Machine-learning estimates, not calculations

F on Si's site next to Pt on Si's site in diamond cubic Si (Fd-3m) was studied in ML-predicted HSE, where its association energy (F_{Si}• + Pt_{Si}× ⇌ (F_{Si}-Pt_{Si})•, energy cost of separating the pair) equals 1.96 eV. Within ML-predicted HSE, the Va_{Al}-Nᵢ complex in aluminium nitride (AlN) is found to have an association energy (Va_{Al}× + Nᵢ• ⇌ (Va_{Al}-Nᵢ)•, energy cost of separating the pair) of 3.82 eV. Within surrogate HSE, the P_{Ga}-Sr_{Ga} complex in gallium mononitride (GaN) is found to have an association energy (P_{Ga}•• + Sr_{Ga}× ⇌ (P_{Ga}-Sr_{Ga})••, energy cost of separating the pair) of 0.79 eV. Within ML-estimated HSE, As on O's site next to Mo on Ga's site in β-Ga2O3 (C2/m) is found to have an association energy (As_{O}′ + Mo_{Ga}• ⇌ (As_{O}-Mo_{Ga})×, energy cost of separating the pair) of 1.03 eV. Within ML-estimated HSE, the I_{O}-Mg_{Hf} complex in m-hafnium(IV) oxide is found to have an association energy (I_{O}• + Mg_{Hf}× ⇌ (I_{O}-Mg_{Hf})•, energy cost of separating the pair) of 2.99 eV. Ta on Zr's site next to interstitial N in monoclinic ZrO2 (P21/c) was studied in estimated HSE, where its association energy (Fermi level at the host's own trapped hole's level, energy cost of separating the pair) equals -0.14 eV. Within ML-predicted HSE, Ga on Al's site next to In on Al's site in theta-Al2O3 (C2/m) is found to have an association energy (n-type limit, E_F = E_c, energy cost of separating the pair) of 0.01 eV. Within ML-HSE, Ag on Si's site next to Si on N's site in β-Si3N4 (P63/m) is found to have an association energy (Ag_{Si}′′′ + Si_{N}′ ⇌ (Ag_{Si}-Si_{N})′′′′, energy cost of separating the pair) of -0.2 eV. Within ML-predicted HSE, the F_{O}-Hf_{Sn} complex in tetragonal rutile tin(IV) oxide is found to have an association energy (p-type limit, E_F = E_v, energy cost of separating the pair) of 0.02 eV. Au on Si's site next to interstitial Mn in 4H-SiC (P63mc) was studied in estimated HSE, where its association energy (n-type limit, E_F = E_c, energy cost of separating the pair) equals 1.78 eV. Within ML-predicted HSE, the N_{O}-Sc_{Hf} complex in zircon-type hafnium(IV) silicate is found to have an association energy (N_{O}•••• + Sc_{Hf}′ ⇌ (N_{O}-Sc_{Hf})•••, energy cost of separating the pair) of 2.04 eV.